A fitted model's guesses for possibly hypothetical materials (not first-principles results):

When Dy2Mg3Nb4N3 (space group P63/mmc) is calculated with ML-r2SCAN, the formation energy per atom is -0.83 eV atom⁻¹.

When Y6C3N10 (space group C2/m) is calculated with ML-r2SCAN, the formation energy per atom is -1.40 eV atom⁻¹.

When InZn2SbP4 (space group Pmn21) is calculated with ML-r²SCAN+rVV10, the formation energy per atom is -0.27 eV atom⁻¹.

When Nb2CH (space group P3m1) is calculated with ML-r2SCAN, the formation energy per atom is -0.52 eV atom⁻¹.